Machine-learning estimates, not calculations

Compound, Theory, Remark, Interfacial work of separation [J m⁻²]
Fm-3m NiSi2(110) on Cmc21 Bi2SiO5(100), estimated r2SCAN+rVV10, this method failed a lab check: work of separation, 1.6
NbGe2(0001)/NbB2(10-11), estimated r2SCAN+rVV10, -, 2.96
As(0001)/In(110), estimated r2SCAN+rVV10, -, 0.51
Fe(100)/SrS(100), estimated r2SCAN+rVV10, this method failed a lab check: work of separation, 0.86